Predictions of a model fitted to DFT for materials that may not exist.

Compound; Symmetry; Case; Method; Remark; Result
Ta2MoCo20Ge6; Fm-3m; -; ML-r2SCAN; -; bulk modulus B0 217 GPa
NbZn2; P6/mmm; (30-31) face; ML-r2SCAN; -; work function 4.30 eV
Mo(100)/monolayer MoSe2 contact; -; -; ML-r2SCAN+rVV10 with HSE06 band edges; this method failed a lab check; n-type SBH 0.75 eV
C3H3AgN2; Pbca; -; ML-r2SCAN+rVV10; -; mh 2.12 m_e